Wherever a method is named below, the value is a machine-learned estimate of what it would give, not a calculation or measurement. Some random noise has been added.

For reference, the surrogate DFT-r2SCAN bulk-to-interface transfer energy (dopant energy at the best interface site minus that in the semiconductor) for a single C atom replacing Si at the Si (001) face beneath a layer of Er₂Pt (remark: an idealized interface) is -1.4 eV.
The short answer is that the surrogate DFT-r2SCAN segregation energy (final minus initial energy as the dopant leaves the semiconductor interior for the best interface site) for one N atom in an interstitial position at an interface site in the Cu (fcc)/Ge (110) stack (remark: an idealized interface) is -1.4 eV.
For the a-Nb₀.₉Ti₀.₁O₂.₄₅/SiGe (001) heterointerface hosting the Pd_i defect (remark: an idealized interface; a learned potential made the glass), we find the surrogate DFT-r2SCAN segregation energy (final minus initial energy as the dopant leaves the semiconductor interior for the best interface site) to be about -0.65 eV.
The predicted solute segregation energy (energy with the dopant at its preferred interface site less that with it in the semiconductor) for the Ru_i defect placed at the a-Ta₀.₆Si₀.₄O₂.₃-on-Si (001) interface (remark: an idealized interface; a learned potential made the glass), using surrogate DFT-r2SCAN, is about -0.48 eV.
With surrogate DFT-r2SCAN, the energy of segregation (dopant at the optimal interface site minus dopant in the semiconductor) for an extra O atom between lattice sites at the junction of a-CaO and Si (001) (remark: an idealized interface; a learned potential made the glass) is about -1.2 eV.
[surrogate DFT-r2SCAN] The interfacial segregation energy (energy at the preferred interface site, taking the semiconductor interior as zero) for ZrSi₂ on Si (110) with a substitutional C atom at the interface (remark: an idealized interface) is -0.8 eV.
The entry for the Ni₃Si/SiGe (001) interface with one Ag atom in an interstitial position (remark: an idealized interface) records the surrogate DFT-r2SCAN best-site segregation energy as -2.03 eV.
The surrogate DFT-r2SCAN number for the segregation energy (minimum dopant energy over interface sites minus its energy within the semiconductor) of Li at an interstitial site at the TiAl₂ (relaxed from COD 1528043)/Si (001) interface (remark: an idealized interface) is -0.6 eV.
Checked the surrogate DFT-r2SCAN interfacial segregation energy (energy at the preferred interface site, taking the semiconductor interior as zero) for a single Zn atom replacing Si at the interface of HfN on Si (001) (remark: an idealized interface) and got about -1.0 eV.
For reference, the surrogate DFT-r2SCAN segregation energy (best interface site versus semiconductor bulk, negative values favour pile-up) for Hf₃Si₂ on Si (001) with the Be-on-Si substitution at the interface (remark: an idealized interface) is -2.80 eV.
With the surrogate DFT-r2SCAN functional, the bulk-to-interface transfer energy (dopant energy at the best interface site minus that in the semiconductor) for an extra Ta atom between lattice sites at the interface of V₃Ge on Si (111) (remark: an idealized interface) works out to about -2.4 eV.
According to surrogate DFT-r2SCAN, the dopant segregation energy (best interface site relative to the semiconductor interior, negative if the interface is preferred) for the Hf₅Ge₃/Si (001) interface with Mg on the Si sublattice (remark: an idealized interface) equals about -3.2 eV.
